Machine-learning estimates, not calculations

α-MoB-structured WB(112) covered by Ru(0001) by estimated r²SCAN+rVV10 (remark: this method has passed no lab check, and failed one on pairs that react) -> work of separation 4.8 J/m²
CoB(001) on a 4H SiC(0001)A substrate by estimated r²SCAN+rVV10 (remark: this method failed a lab check: work of separation) -> work of separation 4.9 J/m²
Sr2NI(0001) on a ZnSe(110) substrate by estimated r²SCAN+rVV10 -> work of separation 0.2 J/m²
Pb(100) on an AgYTe2(001) substrate by estimated r²SCAN+rVV10 (remark: this method failed a lab check: work of separation) -> work of separation 0.5 J/m²
P4bm Ba2TiSi2O8(100) on Pnma Ca2Ge(100) by estimated r²SCAN+rVV10 -> work of separation 1 J/m²
WO3(001) on a Cu3VSe4(100) substrate by estimated r²SCAN+rVV10 -> work of separation 0.5 J/m²
Fm-3m Al(111) on Pnnm CaBr2(110) by estimated r²SCAN+rVV10 (remark: this method failed a lab check: work of separation) -> work of separation 0.2 J/m²
Pr(0001) on a LaSb(100) substrate by estimated r²SCAN+rVV10 -> work of separation 1.5 J/m²
P-6m2 ZrTe(11-20) on P-3m1 SnS2(0001) by estimated r²SCAN+rVV10 (remark: this method failed a lab check: work of separation) -> work of separation 1.3 J/m²
Ti5Se4(100) on an YNi2(110) substrate by estimated r²SCAN+rVV10 -> work of separation 1.9 J/m²
Hf3Ge2(110) on a PbS(110) substrate by estimated r²SCAN+rVV10 (remark: this method failed a lab check: work of separation) -> work of separation 2.1 J/m²
MoB(001) on a Ca2AsI(10-14) substrate by estimated r²SCAN+rVV10 (remark: this method failed a lab check: work of separation) -> work of separation 1.2 J/m²
TbTe(100) on a ZnGa2O4(100) substrate by estimated r²SCAN+rVV10 (remark: this method failed a lab check: work of separation) -> work of separation 2.2 J/m²
P6222 CrSi2(10-10) on F-43m BP(110) by estimated r²SCAN+rVV10 -> work of separation 2.9 J/m²
V8N(100) on a BeTe(100) substrate by estimated r²SCAN+rVV10 (remark: this method failed a lab check: work of separation) -> work of separation 2.6 J/m²
TiC(100) on a Cu3TaTe4(100) substrate by estimated r²SCAN+rVV10 (remark: this method failed a lab check: work of separation) -> work of separation 0.9 J/m²
P63/mmc CrSb(10-10) on Fm-3m ThP(100) by estimated r²SCAN+rVV10 -> work of separation 1 J/m²
Cr2AlC(0001) on a CaAg(001) substrate by estimated r²SCAN+rVV10 -> work of separation 2.4 J/m²
BP(110) on a ZrGeTe4(010) substrate by estimated r²SCAN+rVV10 -> work of separation 0.3 J/m²
Ta(100) on a CaPtO3(001) substrate by estimated r²SCAN+rVV10 (remark: this method failed a lab check: work of separation) -> work of separation 4.8 J/m²
GeO2(0001) (quartz type) covered by Sn(100) by estimated r²SCAN+rVV10 (remark: this method failed a lab check: a work of adhesion's change between two substrates) -> work of separation 0.3 J/m²
CrB(021) on an Ag3Sn(001) substrate by estimated r²SCAN+rVV10 -> work of separation 3.3 J/m²
Fd-3m ZnAl2O4(100) on P21/c NdS2(010) by estimated r²SCAN+rVV10 -> work of separation 1.8 J/m²
P63/mmc Ti2AlC(0001) on P6/mmm NdGa2(10-11) by estimated r²SCAN+rVV10 -> work of separation 3.2 J/m²